Cu3Au (111) on LaScO3 (100) (orthorhombic perovskite type) by ML-r²SCAN+rVV10 (remark: this method failed a lab check) → work of adhesion (at most twice the metal's surface energy) 1.12 J/m²
Sb (0001) on NaCl (001) (rock salt type) by ML-r²SCAN+rVV10 (remark: this method failed a lab check) → work of adhesion (at most twice the metal's surface energy) 0.205 J/m²
Mg(0001) on TaN(10−10) (tungsten carbide structure) by ML-r²SCAN+rVV10 (remark: this method failed a lab check) → work of adhesion (at most twice the metal's surface energy) 1.32 J/m²
TiAl(101) on SnO2(110) (rutile structure) by ML-r²SCAN+rVV10 (remark: this method failed a lab check) → work of adhesion (at most twice the metal's surface energy) 2.72 J/m²
Sn(100) on Pt2Si(100) (ThH2 structure) by ML-r²SCAN+rVV10 (remark: this method failed a lab check) → work of adhesion (at most twice the metal's surface energy) 1.19 J/m²
Li (110) on IrO2 (110) (rutile type) by ML-r²SCAN+rVV10 (remark: this method failed a lab check) → work of adhesion (at most twice the metal's surface energy) 1.32 J/m²
Na (110) on NbO (110) (niobium monoxide type) by ML-r²SCAN+rVV10 (remark: this method failed a lab check) → work of adhesion (at most twice the metal's surface energy) 0.56 J/m²
Rh (001) on Li2SiO3 (100) (lithium metasilicate type) by ML-r²SCAN+rVV10 (remark: this method failed a lab check) → work of adhesion (at most twice the metal's surface energy) 0.76 J/m²
In (101) on IrO2 (101) (rutile type) by ML-r²SCAN+rVV10 (remark: this method failed a lab check) → work of adhesion (at most twice the metal's surface energy) 1.07 J/m²
Tl (0001) on Mo-terminated Mo2B (001) (CuAl2 type) by ML-r²SCAN+rVV10 (remark: this method failed a lab check) → work of adhesion (at most twice the metal's surface energy) 0.94 J/m²
AgMg(110) on Sr-ended SrHfO3(010) (orthorhombic perovskite structure) by ML-r²SCAN+rVV10 (remark: this method failed a lab check) → work of adhesion (at most twice the metal's surface energy) 0.90 J/m²
Os (0001) on CaZrO3 (001) (orthorhombic perovskite type) by ML-r²SCAN+rVV10 (remark: this method failed a lab check) → work of adhesion (at most twice the metal's surface energy) 1.64 J/m²
Al(001) on ZrO2(210) (polar orthorhombic hafnia structure) by ML-r²SCAN+rVV10 (remark: this method failed a lab check) → work of adhesion (at most twice the metal's surface energy) 1.17 J/m²
Cu (111) on Hf-terminated SrHfO3 (010) (orthorhombic perovskite type) by ML-r²SCAN+rVV10 (remark: this method failed a lab check) → work of adhesion (at most twice the metal's surface energy) 1.19 J/m²
Sb(0001) on Hf-ended SrHfO3(010) (orthorhombic perovskite structure) by ML-r²SCAN+rVV10 (remark: this method failed a lab check) → work of adhesion (at most twice the metal's surface energy) 0.423 J/m²
Al3Sc (111) on Pb-terminated PbTiO3 (100) (tetragonal perovskite type) by ML-r²SCAN+rVV10 (remark: this method failed a lab check) → work of adhesion (at most twice the metal's surface energy) 0.83 J/m²
Nb (110) on Zr-terminated CaZrO3 (010) (orthorhombic perovskite type) by ML-r²SCAN+rVV10 (remark: this method failed a lab check) → work of adhesion (at most twice the metal's surface energy) 1.97 J/m²
CuPd (110) on HfO2 (001) (baddeleyite structure) by ML-r²SCAN+rVV10 (remark: this method failed a lab check) → work of adhesion (at most twice the metal's surface energy) 1.38 J/m²
Li (110) on ScB2 (10−11) (aluminium diboride type) by ML-r²SCAN+rVV10 (remark: this method failed a lab check) → work of adhesion (at most twice the metal's surface energy) 1.10 J/m²
Pt (001) on VN (110) (rock salt type) by ML-r²SCAN+rVV10 (remark: this method failed a lab check) → work of adhesion (at most twice the metal's surface energy) 3.55 J/m²
Sb (0001) on Zr-terminated CaZrO3 (010) (orthorhombic perovskite type) by ML-r²SCAN+rVV10 (remark: this method failed a lab check) → work of adhesion (at most twice the metal's surface energy) 0.405 J/m²
Al (111) on CaSnO3 (001) (orthorhombic perovskite type) by ML-r²SCAN+rVV10 (remark: this method failed a lab check) → work of adhesion (at most twice the metal's surface energy) 2.08 J/m²
Ni (111) on Pt2Si (112) (ThH2 type) by ML-r²SCAN+rVV10 (remark: this method failed a lab check) → work of adhesion (at most twice the metal's surface energy) 3.62 J/m²
Zr (0001) on HfSi (210) (FeB type) by ML-r²SCAN+rVV10 (remark: this method failed a lab check) → work of adhesion (at most twice the metal's surface energy) 3.49 J/m²
Na (110) on KCl (001) (rock salt type) by ML-r²SCAN+rVV10 (remark: this method failed a lab check) → work of adhesion (at most twice the metal's surface energy) 0.194 J/m²
TiN(001) on B-ended Ta2B(001) (CuAl2 structure) by ML-r²SCAN+rVV10 (remark: this method failed a lab check) → work of adhesion (at most twice the metal's surface energy) 2.74 J/m²
Fe (110) on RhSi (110) (FeSi type) by ML-r²SCAN+rVV10 (remark: this method failed a lab check) → work of adhesion (at most twice the metal's surface energy) 3.75 J/m²
CuAu (101) on CaO (110) (rock salt type) by ML-r²SCAN+rVV10 (remark: this method failed a lab check) → work of adhesion (at most twice the metal's surface energy) 1.40 J/m²
Ta (110) on Sc2Si2O7 (110) (thortveitite type) by ML-r²SCAN+rVV10 (remark: this method failed a lab check) → work of adhesion (at most twice the metal's surface energy) 1.54 J/m²
Ce (111) on MoN-terminated MoN (11−20) (δ-MoN type) by ML-r²SCAN+rVV10 (remark: this method failed a lab check) → work of adhesion (at most twice the metal's surface energy) 2.85 J/m²
Tl (0001) on RuB2 (110) (ruthenium diboride type) by ML-r²SCAN+rVV10 (remark: this method failed a lab check) → work of adhesion (at most twice the metal's surface energy) 0.92 J/m²
Sb (0001) on TiAl-terminated Ti3AlN (001) (antiperovskite type) by ML-r²SCAN+rVV10 (remark: this method failed a lab check) → work of adhesion (at most twice the metal's surface energy) 0.58 J/m²